Throughout this document, values are a machine-learned model's estimates of what the named functional would produce, not calculations or measurements. Some random noise has been added.

The interface segregation energy (referenced to the dopant inside the semiconductor, negative if the best interface site attracts it) that surrogate r²SCAN assigns to interstitial sulfur at the interface of HfSiO4 on Si (001) (remark: an idealized interface; a learned potential made the glass) is -2.9 eV.
The surrogate r²SCAN functional places the solute segregation energy (energy with the dopant at its preferred interface site less that with it in the semiconductor) for the nitrogen-on-Si substitution at the Si (001) face beneath a layer of B0.9Hf0.1O1.55 (remark: an idealized interface; a learned potential made the glass) at -1.0 eV.
Here the dopant segregation energy (best interface site relative to the semiconductor interior, negative if the interface is preferred) for the Al_Si substitutional defect placed at the Ni3Ge-on-Si (001) interface (remark: an idealized interface) is given by surrogate r²SCAN as -1.36 eV.
The interface segregation energy obtained with surrogate r²SCAN for zinc substituting for Ge located at the Ge (001)/Al boundary (remark: an idealized interface) is about -0.50 eV.
Question: For an interstitial gold atom sitting between the TaNi2Ga film and the Si (110) surface (remark: an idealized interface), what is the segregation energy (energy change on moving the dopant from inside the semiconductor to its most stable interface site) in surrogate r²SCAN? Answer: about -3.1 eV.
Estimated best-site segregation energy for carbon on the Si sublattice at the Ru2Si/SiGe (110) interface (remark: an idealized interface) (surrogate r²SCAN): about 0.47 eV.
For the Y0.8Ta0.2O1.7/SiGe3 (001) interface with one tungsten atom in an interstitial position (remark: an idealized interface; a learned potential made the glass), the surrogate r²SCAN energy of segregation (dopant at the optimal interface site minus dopant in the semiconductor) is -0.23 eV.
Turning to one hafnium atom in an interstitial position at the Mo (bcc)/Ge (111) interface (remark: an idealized interface), the surrogate r²SCAN segregation energy per atom (most stable interface position minus a position inside the semiconductor) amounts to -3.1 eV.
The surrogate r²SCAN functional places the minimum segregation energy (interface minus semiconductor interior, at the most favourable site) for tin at a site normally held by Ge at the junction of NiSi2 and Ge (111) (remark: an idealized interface) at -0.1 eV.
Applied to the boron interstitial at the interface between NbSi2 and SiGe (001) (remark: an idealized interface), surrogate r²SCAN gives the segregation energy as -3.4 eV.
Next is nitrogen occupying one Si site at the Y0.8Sr0.2O1.4/Si (001) interface (remark: an idealized interface; a learned potential made the glass), where surrogate r²SCAN puts the dopant segregation energy (best interface site relative to the semiconductor interior, negative if the interface is preferred) at -1.6 eV.
If surrogate r²SCAN is used for gold at an interstitial site at the junction of Ta0.7La0.3O2.2 and Si (001) (remark: an idealized interface; a learned potential made the glass), the resulting best-site segregation energy (interface minus semiconductor interior) is -1.0 eV.
Within surrogate r²SCAN, the bulk-to-interface transfer energy (dopant energy at the best interface site minus that in the semiconductor) for ErAs (rock salt) on Si (001) with the tungsten interstitial at the interface (remark: an idealized interface) comes to about -1.96 eV.
Property: solute segregation energy (energy with the dopant at its preferred interface site less that with it in the semiconductor); system: the gold interstitial in the interfacial region of EuSi2/Si (110) (remark: an idealized interface); surrogate r²SCAN value: -3.20 eV.
For bismuth on the Ge sublattice at the interface of Ta5Si3 on Ge (001) (remark: an idealized interface), we find the surrogate r²SCAN segregation energy (final minus initial energy as the dopant leaves the semiconductor interior for the best interface site) to be -1.8 eV.
This section concerns the bismuth-on-Si substitution at the boundary between SiGe (110) and a film of Mg (remark: an idealized interface), whose segregation energy (dopant energy at the best interface site minus that inside the semiconductor) in surrogate r²SCAN is about -1.25 eV.
